Approximate values from a learned model (not first-principles results).

We ran ML-r2SCAN, of the electrons alone, at long wavelengths on NaZnGeHO4 (Ccc2) and found that its optical birefringence is 0.038. We ran ML-HSE06 on Ca3CoFeO6 (C2/c) and found that its optical birefringence is 0.176. We ran ML-r2SCAN on Rb2Ca3S4 (C2/m) and found that its optical birefringence is 0.038. We ran ML-HSE06 on Cs3Nb3Bi2B2O15 (Fmmm) and found that its optical birefringence is 0.075. We ran ML-r2SCAN and HSE06 on K2Pa3NbSO10 (R-3m) and found that its optical birefringence is 0.136. When LaRhSbO6 (P312) is calculated with ML-r2SCAN, of the electrons alone, at long wavelengths, the optical birefringence is 0.296. When LuInO3 (Pnma) is calculated with ML-HSE06, the optical birefringence is 0.040. We ran ML-r2SCAN on Sr2Pd2SeS (P2_13) and found that its optical birefringence is 0.064. We ran ML-HSE06 on Sr2Hf3O8 (P2_1/c) and found that its optical birefringence is 0.080. When Sr3InRuO6 (R-3c) is calculated with ML-HSE06, the optical birefringence is 0.211. When Ca2GeClF12 (P1) is calculated with ML-r2SCAN and HSE06, the optical birefringence is 0.097. We ran ML-r2SCAN on RhPS (P2_13) and found that its optical birefringence is 0.001. When PrGaCuSe3 (Pm) is calculated with ML-HSE06, the optical birefringence is 0.247. We ran ML-r2SCAN+U and HSE06 on NiSn(PrO3)2 (R-3) and found that its optical birefringence is 0.062. When Nb2O5 (niobium pentoxide) (Pbam) is calculated with ML-HSE06, the optical birefringence is 0.252. We ran ML-r2SCAN on Hg3VTe2S2 (Cmm2) and found that its optical birefringence is 0.268.